Values estimated by a neural network for possibly hypothetical materials (not calculations)

* barium copper telluride BaCu2Te2 (P2_1/m), V_Cu defect: ML-HSE06 hybrid DFT (remark: further charges may be stable) acceptor ionization energy (0/-1) 0.0 eV